{"formula": "L12 NbRh₃(111)/orthorhombic antiperovskite Sr₃SiO(010) interface", "xc": "ML-r2SCAN+rVV10 with HSE06 band edges", "remark": "this method failed a lab check", "n-type SBH [eV]": 0.92}
{"formula": "rutile RuO₂(100)/tetragonal SnO₂(110) interface, lattice match 3", "xc": "ML-r2SCAN+rVV10 with HSE06 band edges", "remark": "this method failed a lab check", "n-type SBH [eV]": 0.18}
{"formula": "I4/mcm W5Si3(101) on P42/mnm MnO2(110)", "xc": "ML-r2SCAN+rVV10 with HSE06 band edges", "remark": "this method failed a lab check", "n-type SBH [eV]": 0.19}
{"formula": "TaN(10-11) [P-62m]/orthorhombic V₂MoO₈(010) interface", "xc": "ML-r2SCAN+rVV10 with HSE06 band edges", "remark": "this method failed a lab check", "n-type SBH [eV]": -0.18}
{"formula": "Fm-3m Co(100) on Pbam PbZrO3(001)", "xc": "ML-r2SCAN+rVV10 with HSE06 band edges", "remark": "this method failed a lab check", "n-type SBH [eV]": 0.92}
{"formula": "bcc W(110)/orthorhombic La₄O₄Se₃(110) interface", "xc": "ML-r2SCAN+rVV10 with HSE06 band edges", "remark": "this method failed a lab check", "n-type SBH [eV]": 0.47}
{"formula": "rhombohedral Sb(0001)/rock-salt MgO(100) interface", "xc": "ML-r2SCAN+rVV10 with HSE06 band edges", "remark": "this method failed a lab check", "n-type SBH [eV]": 4.52}
{"formula": "cubic RuAl(100)/orthorhombic Si₂N₂O(010) interface", "xc": "ML-r2SCAN+rVV10 with HSE06 band edges", "remark": "this method failed a lab check", "n-type SBH [eV]": 4.06}
{"formula": "tetragonal TiAl₃(001)/trigonal GaPO₄(0001) interface", "xc": "ML-r2SCAN+rVV10 with HSE06 band edges", "remark": "this method failed a lab check", "n-type SBH [eV]": 1.55}
{"formula": "hexagonal AuSn(10-11)/spinel ZnAl₂S₄(110) interface", "xc": "ML-r2SCAN+rVV10 with HSE06 band edges", "remark": "this method failed a lab check", "n-type SBH [eV]": 1.15}
{"formula": "P6422 TaSi2(0001) on Pnnm FeP2(010)", "xc": "ML-r2SCAN+rVV10 with HSE06 band edges", "remark": "this method failed a lab check", "n-type SBH [eV]": 0.32}
{"formula": "orthorhombic Nb₂C(011)/monoclinic ZrS₃(001) interface", "xc": "ML-r2SCAN+rVV10 with HSE06 band edges", "remark": "this method failed a lab check", "n-type SBH [eV]": 0.12}
{"formula": "fcc Cu(110)/monoclinic Cu₂SiSe₃(010) interface", "xc": "ML-r2SCAN+rVV10 with HSE06 band edges", "remark": "this method failed a lab check", "n-type SBH [eV]": 0.72}
{"formula": "tetragonal TiAl(101)/cubic BaSe(100) interface", "xc": "ML-r2SCAN+rVV10 with HSE06 band edges", "remark": "this method failed a lab check", "n-type SBH [eV]": 0.28}
{"formula": "orthorhombic Nb₂B₃(010)/trigonal Si₃N₄(10-10) interface", "xc": "ML-r2SCAN+rVV10 with HSE06 band edges", "remark": "this method failed a lab check", "n-type SBH [eV]": 3.75}
{"formula": "cubic YP(100)/orthorhombic CoAsS(010) interface", "xc": "ML-r2SCAN+rVV10 with HSE06 band edges", "remark": "this method failed a lab check", "n-type SBH [eV]": 0.66}
{"formula": "fcc Ag(111)/perovskite YScO₃(001) interface", "xc": "ML-r2SCAN+rVV10 with HSE06 band edges", "remark": "this method failed a lab check", "n-type SBH [eV]": 3.44}
{"formula": "cubic TaIr₃(110)/monoclinic ZrO₂(110) interface", "xc": "ML-r2SCAN+rVV10 with HSE06 band edges", "remark": "this method failed a lab check", "n-type SBH [eV]": 1.56}
{"formula": "MAX-phase V₂GaC(10-10)/trigonal Mg₃Nb₆O₁₁(11-20) interface", "xc": "ML-r2SCAN+rVV10 with HSE06 band edges", "remark": "this method failed a lab check", "n-type SBH [eV]": 0.58}
{"formula": "bcc Nb(111)/orthorhombic InS(010) interface", "xc": "ML-r2SCAN+rVV10 with HSE06 band edges", "remark": "this method failed a lab check", "n-type SBH [eV]": 0.76}
{"formula": "Pm-3m TmAu(100) on F-43m BN(100)", "xc": "ML-r2SCAN+rVV10 with HSE06 band edges", "remark": "this method failed a lab check; 4f levels left out", "n-type SBH [eV]": 2.67}
{"formula": "C2/m CoGe(001) on P42/nmc ZrO2(100)", "xc": "ML-r2SCAN+rVV10 with HSE06 band edges", "remark": "this method failed a lab check", "n-type SBH [eV]": 1.90}
{"formula": "fcc Cu(111)/tetragonal KN₃(112) interface", "xc": "ML-r2SCAN+rVV10 with HSE06 band edges", "remark": "this method failed a lab check", "n-type SBH [eV]": 2.59}
{"formula": "tetragonal FePt(001)/rhombohedral TlBiTe₂(0001) interface", "xc": "ML-r2SCAN+rVV10 with HSE06 band edges", "remark": "this method failed a lab check", "n-type SBH [eV]": -0.50}